Rough figures, taken from calculations and perturbed at random.

With the approximate r²SCAN+rVV10 with HSE06 band edges functional, the conduction offset (film less substrate) for a Cu2HgSiTe4(110)/Pb2O3(10-1) stack works out to 0.3 eV.
For the conduction offset (film less substrate) of a BaHfN2(001)/GaP(110) stack, approximate r²SCAN+rVV10 with HSE06 band edges yields 1.66 eV.
For Fm-3m CaF2(111) on C2/c PaCl5(11-1), the conduction offset (film less substrate) at the approximate r²SCAN+rVV10 with HSE06 band edges level of theory is about 3.55 eV.
Approximate r²SCAN+rVV10 with HSE06 band edges conduction offset (film less substrate) for a Rb2Se(110)/Bi2S3(100) stack: about 1.57 eV.
Checked the approximate r²SCAN+rVV10 with HSE06 band edges conduction offset (film less substrate) for Pnma GeSe(001) on P4/nmm CaHI(001) and got -0.8 eV.
Modelling an YF3(101)/Ge(111) stack with approximate r²SCAN+rVV10 with HSE06 band edges, one finds that the conduction offset (film less substrate) is about 2.9 eV.
Q: What is the approximate r²SCAN+rVV10 with HSE06 band edges conduction offset (film less substrate) for an AlSb(110)/Ag3PO4(110) stack? A: 1.8 eV.
Using approximate r²SCAN+rVV10 with HSE06 band edges, we find that the conduction offset (film less substrate) for an InGaZnO4(11-20)/ZnPdF6(01-12) stack is about 1.69 eV.
Within the approximate r²SCAN+rVV10 with HSE06 band edges approximation, the conduction offset (film less substrate) for a SiC(110) (F-43m)/YNiBi(110) stack takes the value -0.21 eV.
Note that the approximate r²SCAN+rVV10 with HSE06 band edges conduction offset (film less substrate) for a Cs2TeCl6(111)/hexagonal MoTe2(0001) stack is 0.50 eV.
Density functional theory with approximate r²SCAN+rVV10 with HSE06 band edges puts the conduction offset (film less substrate) for a Ge(111)/Bi4O7(010) stack at about -0.2 eV.
Turning to a BaZnO2(0001)/BaCu2O2(100) stack, the approximate r²SCAN+rVV10 with HSE06 band edges conduction offset (film less substrate) amounts to 0.12 eV.
